Learned estimates of DFT results for known or invented materials:

Q: What does ML-HSE06+SOC give for In₀.₇₅Ga₀.₂₅As₀.₅Sb₀.₅/AlGaSb (87.5% Al) on a (110) AlSb substrate (remark: this method failed a lab check)?
A: The electron barrier from the first layer into the second is 1.16 eV.

Q: What does ML-r2SCAN meta-GGA give for crystalline W₃ZrC₄ deposited on amorphous Al₂O₃ (remark: a learned potential made the glass)?
A: The unrelaxed work of separation is 1.31 J/m².

Task: estimate the ML-r2SCAN meta-GGA result for Ti₂N on top of BeTe(110).
Answer: interface energy 1.14 J/m²

Q: What does ML-HSE06 hybrid DFT give for K₂Li₂IrO₄ (C2/m)?
A: The electronic permittivity is 3.84.

Q: What does ML-r2SCAN, without spin-orbit coupling give for Na₄Li(CN₂)₂(N₃) (I4/mmm)?
A: The electron effective mass is 0.78 electron masses.

Task: estimate the ML-r2SCAN meta-GGA result for iron disilicide (FeSi₂) (P6₃/mmc).
Answer: plasma frequency 2.93 eV

Task: estimate the ML-HSE06 hybrid DFT result for the (221) surface plane of K₂NaScO₃ (Cmme) (from the bulk band edges).
Answer: ionization energy 4.19 eV

Q: What does ML-r2SCAN+rVV10 with HSE06 band edges give for the CaHCl(001)/AlGaAs₂(100) [zincblende (110)] interface?
A: The valence offset (film less substrate) is -2.17 eV.

Task: estimate the ML-r2SCAN+rVV10 result for a CsCl(110)/TiO₂(101) (I4₁/amd) stack (remark: this method failed a lab check).
Answer: work of separation 0.43 J/m²

Task: estimate the ML-r2SCAN meta-GGA result for amorphous Al₀.₅₄Si₀.₃₃Ca₀.₁₃OxNy (N/(N+O) = 0.59) (remark: a learned potential made the glass).
Answer: static dielectric constant 9.9

Q: What does ML-r2SCAN with HSE06's shift give for amorphous Ge₅₄Se₂₄Te₂₂ (remark: a learned potential made the glass; this method failed a lab check)?
A: The estimated Tauc gap is 0.48 eV.

Task: estimate the ML-r2SCAN+rVV10 result for Ag2MgBr4 (Cmmm).
Answer: shear modulus 10.8 GPa